Estimated by a model fitted to DFT

Compound, Symmetry, Case, Theory, Remark, Result
4H-SiC, P63mc, Sb on C's site next to interstitial C, ML-estimated HSE, -, binding energy (positive if they attract) (Sb_C(+1) + C_i(-2) → Sb_C–C_i(-1)) 1.38 eV
polar orthorhombic hafnia, No. 29, nitrogen-sodium pair (N_O–Na_Hf), surrogate HSE, shallow levels aren't counted, transition level above valence band (+4/+2) 1.25 eV
theta-aluminum oxide, -, rhenium-silicon pair (Re_Al–Si_Al), ML-HSE, shallow levels aren't counted, transition level above valence band (0/-1) 6.25 eV
quartz-type germania, -, oxygen-cobalt pair (O_Ge–Co_i), ML-estimated HSE, -, binding energy (positive if they attract) (O_Ge(0) + Co_i(+2) → O_Ge–Co_i(+2)) 1.84 eV